ML-HSE06 + SOC gives In0.4375Ga0.5625P/AlAs0.125P0.875 on GaAs(001) (remark: this method failed a lab check) a conduction band lineup (AlAs<sub>0.125</sub>P<sub>0.875</sub> measured from In<sub>0.4375</sub>Ga<sub>0.5625</sub>P) of -0.46 eV.
ML-r²SCAN gives La<sub>3</sub>ScMg<sub>2</sub>(113) in No. 123 a r²SCAN adsorption energy of H of -0.99 eV.
ML-r²SCAN+U predicts that K<sub>2</sub>TiO<sub>3</sub> (potassium metatitanate) in No. 2 has a bulk modulus K of 41.5 GPa.
ML-DD-r²SCANH with spin-orbit coupling gives SiO (silicon monoxide) in No. 194 a predicted energy gap of 2.55 eV.